Rough figures, taken from calculations and perturbed at random

| compound | case | method | remark | E(2-/4-) - E_VBM [eV] |
|---|---|---|---|---|
| monoclinic HfO2 | oxygen self-interstitial paired with a silicon-for-hafnium substitution | approximate HSE06 | some electrons of Si_Hf–O_i(-4) may be the host's own; Si_Hf–O_i(-4) may not be converged | 5.52 |